Q: What does ML-HSE06+SOC give for In0.5625Al0.4375As0.6875Sb0.3125/InAs0.9375Sb0.0625 (substrate: In0.375Ga0.625As(001)) (remark: this method failed a lab check)?
A: The valence band offset E_v(first layer) − E_v(second layer) is 0.01 eV.

Q: What does ML-r2SCAN give for La3Os (P6322)?
A: The predicted E_g is 0.00 eV.

Task: estimate the ML-HSE06+SOC result for In0.125Ga0.875As0.9375P0.0625/AlAs on GaAs(001) (remark: this method failed a lab check).
Answer: valence band offset E_v(first layer) − E_v(second layer) 0.61 eV

Q: What does ML-r²SCAN+rVV10 give for NiGa2Se4 (Cmc21) (at 300 K)?
A: The isotopically pure lattice thermal conductivity is 6.9 W/(m·K).

Q: What does ML-r2SCAN give for BaMg2Sn2 (P4/nmm)?
A: The room-temperature resistivity is 30.2 μΩ-cm.

Q: What does ML-r2SCAN give for K2Pb2Ge2O7 (P-3)?
A: The average electron effective mass is 0.62 m_e.

Q: What does ML-r²SCAN+rVV10 with HSE06 band edges give for Rh(100)/1L-GaS (remark: this method failed a lab check)?
A: The n-type barrier height is 1.05 eV.

Q: What does ML-r²SCAN+U give for Cu3Re2O10 (P-1)?
A: The effective mass of a hole (m*_h) is 13.0 m_e.

Q: What does ML-PBEsol give for CoCu8 (I4/mmm)?
A: The predicted E_g is 0.00 eV.

Task: estimate the ML-r²SCAN+rVV10 with HSE06 band edges result for Cu(001) on GaPO4(01−12) (berlinite structure).
Answer: n-type barrier height 2.43 eV

Task: estimate the ML-r²SCAN with HSE06's shift result for a-Al2O3–TiO2 (62.6 mol% Al2O3, 37.4 mol% TiO2) (remark: a learned potential made the glass; this method failed a lab check).
Answer: predicted optical gap E_opt from Tauc extrapolation 4.34 eV

Q: What does ML-r2SCAN give for C3H5N9O4(111) (P21/m) (from the bulk band edges)?
A: The valence band maximum below the vacuum level is 6.91 eV.

Task: estimate the ML-r2SCAN result for HfPt on amorphous Al2O3 with 7 O/nm² between them (remark: a learned potential made the glass; this method failed a lab check).
Answer: effective work function 4.32 eV

Q: What does ML-r2SCAN give for TlCu6S4 (P3m1)?
A: The formation energy from the elements is -0.23 eV per atom.

Task: estimate the ML-r²SCAN with hybrid band edges result for an a-Al0.6Si0.4O1.7/InGaAs2 stack (remark: a learned potential made the glass; this method failed a lab check).
Answer: electron barrier height 3.92 eV

Q: What does ML-r²SCAN+rVV10 with HSE06 band edges give for fcc Ac(100) on rhombohedral Sb2Te2Se(0001) (remark: this method failed a lab check)?
A: The n-type barrier height is -0.19 eV.

Task: estimate the ML-HSE06+SOC result for GaAs0.3125P0.5625Sb0.125/Si0.46875Ge0.40625Sn0.125 (substrate: GaAs(110)) (remark: this method failed a lab check).
Answer: valence band offset E_v(first layer) − E_v(second layer) -0.41 eV

Task: estimate the ML-r²SCAN with HSE06 band edges result for tantalum-site palladium (PdTa) in TaON (C2/m) (remark: further charges may be stable).
Answer: acceptor level (0/−1) above E_v 1.40 eV

Q: What does an ML model of a learned potential give for amorphous Si82Y10La6Al2 oxide?
A: The dens. is 2.71 g/cm^3.

Task: estimate the ML-r²SCAN on a learned potential's paths result for Si_i diffusion in Co7PSi16 (Fm-3m) (path: the easiest).
Answer: diffusion energy barrier 1.67 eV

Task: estimate the ML-r2SCAN result for Li6MgO4(201) (P42/nmc).
Answer: valence band maximum below the vacuum level 4.16 eV

Task: estimate the ML-r²SCAN+rVV10 result for C28H28CuN14 (P-1).
Answer: effective mass of a hole (m*_h) 17.0 m_e

Q: What does ML-HSE06 give for CsKPtP2 (Cmcm)?
A: The predicted E_g is 1.34 eV.

Q: What does ML-r²SCAN with HSE06 band edges give for oxygen-site chlorine (Cl_O) in BiVO4 (I41/amd) (remark: further charges may be stable)?
A: The donor level (+1/0) above E_v is 2.59 eV.